## KTaO3/SrHfO3 on SrSnO3(001)
an ML model of a dielectric-dependent hybrid + SOC results
remark: this method failed a lab check
CBO (SrHfO$_{3}$ relative to KTaO$_{3}$): 2.38 eV

## interface of β-(Al$_{0.625}$Ga$_{0.375}$)$_{2}$O$_{3}$ with β-Ga$_{2}$O$_{3}$, coherently strained to (001)-oriented β-Sc$_{2}$O$_{3}$
an ML model of a dielectric-dependent hybrid + SOC results
remark: this method failed a lab check
CBO (β-Ga$_{2}$O$_{3}$ relative to β-Al$_{1.25}$Ga$_{0.75}$O$_{3}$): -1.14 eV

## interface of KTaO$_{3}$ with PbHf$_{0.25}$Ti$_{0.75}$O$_{3}$, coherently strained to (001)-oriented SrTiO$_{3}$
an ML model of a dielectric-dependent hybrid + SOC results
remark: this method failed a lab check
CBO (PbHf$_{0.25}$Ti$_{0.75}$O$_{3}$ relative to KTaO$_{3}$): -0.14 eV

## interface of β-Al$_{0.75}$In$_{0.5}$Ga$_{0.75}$O$_{3}$ with β-Ga$_{2}$O$_{3}$, coherently strained to (010)-oriented β-Al$_{0.75}$Ga$_{1.25}$O$_{3}$
an ML model of a dielectric-dependent hybrid + SOC results
remark: this method failed a lab check
CBO (β-Ga$_{2}$O$_{3}$ relative to β-Al$_{0.75}$In$_{0.5}$Ga$_{0.75}$O$_{3}$): 0.11 eV